A fitted model's guesses for possibly hypothetical materials (not simulated directly)

ML-r2SCAN+rVV10 gives the (001) surface plane of InLa (No. 21) a work function φ of 3.24 eV. ML-r²SCAN gives the (102) surface plane of AlTaFe₂ (No. 123) a work function φ of 4.76 eV. ML-r2SCAN+rVV10 predicts that Y₂CeCs₃Te₆ (No. 12) (remark: without LO-TO splitting) has a highest optical phonon frequency at Γ of 159 cm^-1. ML-r²SCAN gives ThNdB₂CN₃ (No. 155) (remark: 4f levels left out) a predicted band gap of 1.07 eV.